Every entry in this file is a machine-learned estimate of what the listed functional would return, not a calculated or measured result. Some random noise has been added.

Checked the ML-predicted DFT-r2SCAN minimum segregation energy (interface minus semiconductor interior, at the most favourable site) for substitutional In on the Si site where ScGe (CrB type) meets SiGe(100) (remark: an idealized interface) and got -1.1 eV.
At the ML-predicted r2SCAN+rVV10 level, the separation energy per unit area (after relaxation, impurity kept on the side that minimizes the energy) for Nb(110) in contact with FeB-structured HfSi(210) across an interface containing F at 11.3 atoms per nm² (remark: this method has passed no lab check, and failed one on pairs that react) is about 0.96 J m-2.
ML-predicted DFT-r2SCAN puts the segregation energy (dopant energy at the best interface site minus that inside the semiconductor) for an interstitial Li atom in the interfacial region of Ta2C/Ge(111) (remark: an idealized interface) at -0.04 eV.
In this work, the segregation energy (dopant energy at the best interface site minus that inside the semiconductor) for an interstitial Na atom sitting between the Lu film and the Si(100) surface (remark: an idealized interface) at the ML-predicted DFT-r2SCAN level is -1.54 eV.
The value we adopt for the ML-predicted DFT-HSE06 binding energy (neutral pair from neutral constituents, positive = bound) of the ($\mathrm{Cl_{O}}$–$\mathrm{Cr_{i}}$) defect complex in rutile TiO$_{2}$ is -0.43 eV.
